A fitted model's guesses for real and hypothetical materials (not simulated directly)

HfNbSi [I4/mmm, no. 139]
functional: ML-r2SCAN
elastic constant C33: 341 GPa

Y3Sr3Pt2Zn [P-3m1, no. 164]
functional: ML-r2SCAN
elastic constant C33: 54 GPa

SrSO3 [R-3, no. 148]
functional: ML-r2SCAN
elastic constant C33: 80 GPa

Ni3Zn22 [C2/m, no. 12]
functional: ML-r2SCAN
elastic constant C33: 177 GPa

Hf3ZrIn2 [P4/mmm]
functional: ML-r2SCAN
elastic constant C33: 140 GPa

Mg3Ni4Ge2 [P-62m, no. 189]
functional: ML-r2SCAN
elastic constant C33: 151 GPa

Ca2BeSb2 [Cmc2_1, no. 36]
functional: ML-r2SCAN+rVV10
elastic constant C33: 53 GPa

Ge27H34N6RuSb3 [R3, no. 146]
functional: ML-r2SCAN+rVV10
elastic constant C33: 33 GPa

LaTiVSi10B3 [Pm]
functional: ML-r2SCAN
elastic constant C33: 293 GPa

TbFe4Ge2 [P42/mnm]
functional: ML-r2SCAN
elastic constant C33: 170 GPa

TiCr2P12 [C2/c, no. 15]
functional: ML-r2SCAN
elastic constant C33: 240 GPa

Nb3Cu8Ge [P3m1]
functional: ML-r2SCAN
elastic constant C33: 284 GPa

Zr6C3N2 [C2/m, no. 12]
functional: ML-r2SCAN
elastic constant C33: 392 GPa

YTiAsO6 [P-31c, no. 163]
functional: ML-r2SCAN
elastic constant C33: 209 GPa

SrAuGa2Pd [Pmmm, no. 47]
functional: ML-r2SCAN
elastic constant C33: 115 GPa

CaReO3 [Pnma, no. 62]
functional: ML-r2SCAN
elastic constant C33: 314 GPa

Si2Ge4MoPt10 [I4/mmm]
functional: ML-r2SCAN
elastic constant C33: 285 GPa

La2MgTaCu5Ir [Imm2, no. 44]
functional: ML-r2SCAN
elastic constant C33: 143 GPa

Sc6BiAs2S3 [C2/m, no. 12]
functional: ML-r2SCAN
elastic constant C33: 155 GPa

ZrVN [P4/nmm, no. 129]
functional: ML-r2SCAN
elastic constant C33: 421 GPa

In8Zn2Si [C2/m, no. 12]
functional: ML-r2SCAN
elastic constant C33: 62 GPa

Ba3Y2MoO9 [P-3m1]
functional: ML-r2SCAN
elastic constant C33: 225 GPa

Sr2MnO3(PO4) [Cm, no. 8]
functional: ML-r2SCAN+U
elastic constant C33: 115 GPa

FeCr2B [Pmm2]
functional: ML-r2SCAN
elastic constant C33: 456 GPa